Estimated by a model fitted to DFT

surrogate r2SCAN+rVV10 predicts that Hf(0001) [P6_3/mmc] on top of Ag5SbS4(110) [Cmc2_1] (remark: this method failed a lab check: work of separation) has a work of separation of 3.13 J/m².
surrogate r2SCAN+rVV10 predicts that TaRu(111) [P4/mmm] on top of Ag5SbS4(010) [Cmc2_1] (remark: this method failed a lab check: work of separation) has a work of separation of 2.93 J/m².